Q: What is the ML-estimated highest optical mode frequency of cubic Co0.4575Cu0.1525Al2.26O4 [Fd-3m, cubic]?
A: 880 cm⁻¹.
Q: What is the ML-estimated highest optical mode frequency of Pm2Se3?
A: 200 cm⁻¹.
Q: What is the ML-estimated highest optical mode frequency of CuK(CoO4)2?
A: 870 cm⁻¹.
Q: What is the ML-estimated highest optical mode frequency of Hg2H3Cl?
A: 1600 cm⁻¹.